ML estimates for known or invented materials (not calculations):

crystal, symmetry, system, functional, result
Mg2In3Al, No. 65, -, ML-DFT (r2SCAN), single-crystal elastic constant C66 18.8 GPa
TlInCr2O8, No. 164, -, ML-r2SCAN shifted to the HSE06 gap, ordinary index no at 589 nm (E ⊥ c) 2.10
ZnCdHg4TeSeO4, Cmc21, (110) surface, ML-r2SCAN+rVV10, mean of the two principal surface stresses (tension positive) 0.05 N/m
La4HfSc3Be8Si16, No. 156, -, ML-DFT (r2SCAN), single-crystal elastic constant C13 47 GPa
ZnP2, P43212, -, ML-DFT (r2SCAN), single-crystal elastic constant C44 50.7 GPa
Tb2MgZrO6, C2, -, ML-r2SCAN+rVV10 and r2SCAN, largest ωLO among the polar modes 703 cm-1
CaScSb4, No. 65, -, ML-r2SCAN+rVV10, average interband ε₂ between 800 and 2500 nm 29.6
Ag3Te4P3Pt3S2, No. 36, -, ML-DFT (r2SCAN), phonon contribution to the static permittivity 3.34
B2SbPO8, P-1, -, ML-hybrid DFT (HSE06), estimated min. direct gap 4.94 eV
MgGe4VC4N2, P-3m1, -, ML-DFT (r2SCAN), density of states at the Fermi level 0.107 per eV per atom
Cs2CaSrF6, No. 225, -, ML-r2SCAN shifted to the HSE06 gap, real refractive index (589 nm) 1.50
SrAlAs, No. 129, -, ML-r2SCAN+rVV10, magnetization M 0.000 μ_B/atom